# Properties predicted by machine learning (not first-principles results)

compound  space group  system  method  remark  result
rock-salt KF(100)/hexagonal WSe2(0001) interface  -  -  ML-r2SCAN+rVV10 with HSE06 band edges  -  valence band offset ΔEv (positive if lower in WSe2) -2.94 eV
crystalline TaTi electrode on a-HfO2, with 4.5 interfacial O atoms per nm²  -  -  ML-DFT (r2SCAN)  a learned potential made the glass  unrelaxed Wad 3.48 J m⁻²
Ga8C3N4  R-3m, #166  -  ML-DFT (r2SCAN)  -  room-temperature resistivity 44.5 uOhm cm
Ca2Ga(CN2)2N  Pm  -  ML-DFT (r2SCAN)  -  hole effective mass mp* 1.35 mₑ
CsVP2O7  P21/c, #14  (010) surface, from the bulk band edges  ML-DFT (r2SCAN)  -  VBM depth below vacuum 4.93 eV
a-Al0.86Y0.08Ta0.06O0.72N0.56  -  -  ML-r2SCAN+rVV10  a learned potential made the glass  ΔEf -2.39 eV per atom
a-S39Se26Te20Si15  -  -  ML-r2SCAN+D3  a learned potential made the glass  formation energy E_f -0.25 eV per atom
a-MgO-Al2O3-SiO2 (molar ratio 69.7:14.3:16)  -  -  ML-DFT (r2SCAN)  a learned potential made the glass  estimated band gap including tail states 3.77 eV
Ho2Se3  Pnma, #62  -  ML-DFT (r2SCAN)  without LO-TO splitting  maximum zone-center phonon frequency (no LO-TO splitting) 221 cm-1
double perovskite NaBa2ReO6  -  (110) surface, from the bulk band edges  ML-DFT (r2SCAN)  -  VBM depth below vacuum 5.67 eV
MgAl2SnN4  I-42m, #121  (001) surface  ML-DFT (r2SCAN)  -  VBM depth below vacuum 4.57 eV
β-Al1.25In0.5Ga0.25O3/β-Al0.75In0.25GaO3 heterostructure, strained to β-Ga2O3 (001)  -  -  an ML model of a dielectric-dependent hybrid+SOC  this method failed a lab check  conduction band offset ΔEc (positive if lower in β-Al1.25In0.5Ga0.25O3) 0.00 eV
Pd  -  V at infinite dilution  ML-DFT (r2SCAN)  -  heat of solution ΔH_sol from the pure element -1.54 eV
Y12Fe3B5  Pmn21  -  ML-DFT (r2SCAN)  -  estimated energy gap 0.00 eV
Mn3WN4  Pmn21, #31  -  ML-DFT (r2SCAN)  -  estimated energy gap 1.51 eV
amorphous As23Ge8Si12Te57  -  -  ML-r2SCAN+rVV10  a learned potential made the glass  ΔEf 0.06 eV per atom
Mo2V2C3  C2/m, #12  (100) surface  ML-DFT (r2SCAN)  -  work function φ 5.10 eV
Rb3Al2H9  P63/mmc, #194  (10-10) surface, from the bulk band edges  ML-DFT (r2SCAN)  -  VBM depth below vacuum 3.91 eV
NaScO2  R-3m, #166  -  ML-r2SCAN+rVV10  -  estimated energy gap 4.62 eV
Y2PtN2  I4/mmm, #139  -  ML-r2SCAN+rVV10  -  G 92 GPa
a-CaO-SnO2-In2O3-ZrO2 (molar ratio 40.7:27.1:13:19.2)  -  -  ML-r2SCAN with HSE06's shift  a learned potential made the glass; this method failed a lab check  estimated Tauc optical gap 3.65 eV
rhombohedral ZnPdF6(01-12) with a CsCl-type HoHg(110) overlayer  -  -  ML-r2SCAN+rVV10 with HSE06 band edges  this method failed a lab check; 4f levels left out  barrier height ΦBn 0.69 eV
In0.1875Al0.0625Ga0.75As/GaAs heterostructure, strained to GaAs0.75Sb0.25 (001)  -  -  ML-HSE06+SOC  this method failed a lab check  valence band offset ΔEv (positive if lower in GaAs) -0.09 eV
KSbS3  P1, #1  -  ML-r2SCAN+rVV10  -  estimated energy gap 1.97 eV